These calculated values have been blurred a little, so none is exact.

In the approximate r²SCAN+rVV10 with HSE06 band edges description of a Sr3GeO (100)/arsenic trisulfide (010) junction, the hole barrier from Sr3GeO into As2S3 is 1.92 eV.
Checked the approximate r²SCAN+rVV10 with HSE06 band edges hole barrier from Bi2OS2 into La2O3 for P4/nmm Bi2OS2(001) on P-3m1 La2O3(0001) and got 1.07 eV.
The approximate r²SCAN+rVV10 with HSE06 band edges hole barrier from V2Se9 into BeTe for C2/c V2Se9(110) on F-43m BeTe(110) is about -0.27 eV.
Checked the approximate r²SCAN+rVV10 with HSE06 band edges hole barrier from ThCu2P2 into Hf2N2S for P-3m1 ThCu2P2(0001) on P-3m1 Hf2N2S(0001) and got about 1.53 eV.
The approximate r²SCAN+rVV10 with HSE06 band edges functional places the hole barrier from ThO2 into LaSF for Fm-3m ThO2(111) on P4/nmm LaSF(001) at -0.74 eV.
Within the approximate r²SCAN+rVV10 with HSE06 band edges approximation, the hole barrier from BaZnOS into CsAu for a barium zinc oxysulfide (010)/cesium auride (100) junction takes the value -1.4 eV.
